These calculated values have been blurred a little, so none is exact.

For Ga-vacancy-assisted migration of Ga-site Hf in cubic gallium antimonide (F-43m, #216, zinc-blende, 2- charge state) (remark: At the lowest form or the saddle a carrier is only weakly bound, and spreads over much of the supercell), the approximate r2SCAN meta-GGA 3D migration barrier is 1.4 eV.
The approximate r2SCAN meta-GGA value of the 3D migration barrier for Sc-vacancy-assisted migration of Sc-site Ca in cubic scandium oxide (Ia-3, #206, bixbyite, 4- charge state) (remark: The guest and the vacancy have formal charges of one sign, so they may repel, and be kept together only by the definition) is 2.2 eV.
Property: migration barrier within the (0 0 1) plane; system: interstitial Zr (Zr_i) diffusion in hexagonal tungsten diselenide (P63/mmc, #194, bulk 2H, 2+ charge state, unpaired electrons: 2) (remark: r2SCAN's barrier changed by -0.15 eV from the smaller supercell to the larger, so it may not be converged in the cell's size); approximate r2SCAN meta-GGA value: 0.82 eV.
Our approximate r2SCAN meta-GGA estimate of the 3D migration barrier for interstitial Pt (Pt_i) diffusion in cubic zinc sulfide (F-43m, #216, zinc-blende, neutral charge state) is 0.8 eV.
Applied to interstitial Ca (Ca_i) diffusion in tetragonal strontium titanate (I4/mcm, #140, tetragonal, 2+ charge state), approximate r2SCAN meta-GGA gives the 3D migration barrier as about 1.1 eV.
Going by approximate HSE06 hybrid DFT, the 3D migration barrier for Al-vacancy-assisted migration of Al-site Ge in cubic aluminum arsenide (F-43m, #216, zinc-blende, 2- charge state) should be about 2.5 eV.
The predicted migration barrier within the (0 0 1) plane for Co migration by the interstitial mechanism in La2O3 (P-3m1, hexagonal, charge 0, unpaired electrons: 1), using approximate r2SCAN meta-GGA, is about 0.51 eV.
We consider interstitial Pd (Pd_i) diffusion in tetragonal germanium dioxide (P42/mnm, #136, rutile, 2+ charge state), for which the approximate HSE06 hybrid DFT migration barrier Em in the [0 0 1] direction is about 1.0 eV.
For a system consisting of Al-vacancy-assisted migration of Al-site Sc in monoclinic alumina (C2/m, #12, θ-phase, 3- charge state), the approximate HSE06 hybrid DFT migration barrier Em in the [0 1 0] direction is about 2.12 eV.
At the approximate HSE06 hybrid DFT level, the migration barrier Em in the [0 1 0] direction for As migration by the interstitial mechanism in InGaZnO4 (P2/m, ordered crystalline, charge +3) is 1.71 eV.
According to approximate r2SCAN meta-GGA, the 3D migration barrier for interstitial Cu (Cu_i) diffusion in rhombohedral lanthanum aluminate (R-3c, #167, rhombohedral, 1+ charge state) equals about 1.3 eV.
The predicted 3D migration barrier for Ru migration by the interstitial mechanism in ZnS (F-43m, zinc-blende, charge +2) (remark: If the spin changes on the way, to 2 unpaired electrons, the barrier in r2SCAN in the smaller cell could be as low as 1.80 eV; If the spin changes on the way, to 4 unpaired electrons, the barrier in r2SCAN could be as low as 1.71 eV; If the spin changes on the way, to 4 unpaired electrons, the barrier in HSE06 could be as low as 1.87 eV), using approximate HSE06 hybrid DFT, is about 2.65 eV.
